{"formula": "MnGe7O16", "sg": "Immm", "case": "neutral Mn vacancy, Mn-rich", "xc": "ML-DFT (r2SCAN)", "formation energy E_f [eV]": 11.91}
{"formula": "AlCo", "sg": "I41/amd", "case": "neutral Co vacancy, Co-rich", "xc": "ML-DFT (r2SCAN)", "formation energy E_f [eV]": 1.12}
{"formula": "Ba2NSbS2", "sg": "Pnma", "case": "neutral S vacancy, S-rich", "xc": "ML-hybrid DFT (HSE06)", "formation energy E_f [eV]": 2.60}
{"formula": "Nb4Sr2N", "sg": "Fd-3m", "case": "neutral Nb vacancy, Nb-rich", "xc": "ML-DFT (r2SCAN)", "formation energy E_f [eV]": 1.42}
{"formula": "ordered Cd0.125Zn0.875Te", "sg": "P4/mnc", "case": "neutral Zn vacancy, Zn-rich", "xc": "ML-DFT (r2SCAN)", "formation energy E_f [eV]": 2.14}
{"formula": "RbNiAlO3", "sg": "P213", "case": "neutral O vacancy, O-rich", "xc": "ML-r2SCAN+U", "formation energy E_f [eV]": 5.62}
{"formula": "La5Nb5O17", "sg": "Pnnm", "case": "neutral La vacancy, La-rich", "xc": "ML-DFT (r2SCAN)", "formation energy E_f [eV]": 4.14}
{"formula": "CsHf3N4", "sg": "P-6m2", "case": "neutral N vacancy, N-rich", "xc": "ML-DFT (r2SCAN)", "formation energy E_f [eV]": 3.69}